Surrogate-model predictions

zinc-blende GaAs, Al at a site normally held by Ga directly beside the Al_Ga substitutional defect by ML-estimated HSE06 => energy released by the reaction Al_Ga(0) + Al_Ga(0) → Al_Ga–Al_Ga(0) -0.04 eV
tetragonal rutile SnO2, complex of the Ni interstitial and Sb on the Sn sublattice at nearest-neighbour separation by ML-predicted HSE06 => E_B (neutral) 0.14 eV
MgO (Fm-3m), C_O-N_O pair by surrogate HSE06 => charge-conserving binding energy for C_O(0) + N_O(-1) → C_O–N_O(-1) 0.79 eV
ZnTe (F-43m), Li_i interstitial beside C in place of one Te atom by ML-HSE06 => binding energy (positive if they attract) (between neutral defects) 2.52 eV
crystalline InGaZnO4, with Ga and Zn ordered in rows, complex of a single Sr atom replacing Zn and W at a site normally held by In at nearest-neighbour separation by ML-predicted HSE06 => binding energy of the pair in charge state +1 0.09 eV
monoclinic hafnium oxide, carbon-on-oxygen substitution adjacent to a vanadium interstitial by ML-estimated hybrid DFT (HSE06) => association energy for C_O•••• + vanadiumᵢ••• → (C_O-vanadiumᵢ)••••••• (positive = bound) -1.84 eV
silicon, complex of Ag at a Si site and Zn replacing a Si atom by ML-predicted HSE06 => energy gain upon Ag_Si(0) + Zn_Si(0) → Ag_Si–Zn_Si(0) 1.8 eV
Hf0.5Zr0.5O2 in hafnia's polar orthorhombic form, with Hf and Zr in alternate (001) planes, 1NN complex of Sr at a site normally held by Hf with Ca at a site normally held by Hf by surrogate HSE06 => binding energy of the pair in charge state +1 0.81 eV